ML-r²SCAN predicts that the (001) CrCo4Ga3 surface (P4/mmm) has a vacuum work function of 4.3 eV.

ML-r²SCAN+rVV10 predicts that the (0001) surface of Na2TiN2 (P-3m1) has a surface energy σ of 0.3 J/m2.